# Values estimated by a neural network for known or invented materials (not simulated directly)

When ZrCuSb13Rh15 (P-62m) is calculated with ML-r²SCAN, the spin polarization ratio at the Fermi level is 4 %. When LaGdSb2P2Cl12 (P2_1) is calculated with ML-r2SCAN+U+rVV10, the c-axis electron effective mass is 18 mₑ. When LiCoPO4 (Cmcm) is calculated with ML-r2SCAN+U, the valence band DOS mass is 5 mₑ. When Ce2Au3Zn6 (P-62m) is calculated with ML-r²SCAN, the bulk modulus (K) is 81 GPa. We ran ML-r²SCAN on TaNi3Sb2O3 (P4/nmm) and found that its d(log moment)/d(log volume) is 3.5. When Co(0001) on a NaTaO3(010) substrate is calculated with ML-r2SCAN+rVV10, the interlayer distance at the interface is 2.2 angstrom. When Ba3ScP3 (Pnma) is calculated with ML-r2SCAN+rVV10 shifted to the HSE06 gap, the predicted absorption edge offset above Eg is 0.10 eV. We ran ML-r²SCAN on Ni4Al (I4/m) and found that its predicted fundamental gap including spin–orbit effects is 0.0 eV. We ran ML-r²SCAN on YIn4GaN6 (C2) (at 300 K) and found that its κ_lat (c axis) is 24 W m⁻¹ K⁻¹. When Li3TaO4 (P2/c) is calculated with ML-r²SCAN, the predicted band-gap deformation potential dE_g/d ln V is 0.4 eV. When Ag3IrSnIn3 (P-6) is calculated with ML-r²SCAN, the solar absorptance of an opaque sample is 33 %. We ran ML-r²SCAN on Ta2IrAu (P4/mmm) and found that its Im ε_inter at ħω = 0.5 eV is 50. We ran ML-r²SCAN on Y2WCrSn2Te (Cm) and found that its mean-field estimate of the ordering temperature is 749 K. When La2NiRh3Si4 (P-4m2) is calculated with ML-r²SCAN, the Im ε_inter at ħω = 2 eV is 11. When YCr4B (P6/mmm) is calculated with ML-r²SCAN, the resistivity–mean free path product along the best axis is 17 ×10⁻¹⁶ Ω m². We ran ML-r²SCAN on Cu3GeTe2 (P6_3/mmc) and found that its stiffness coefficient c12 is 45 GPa.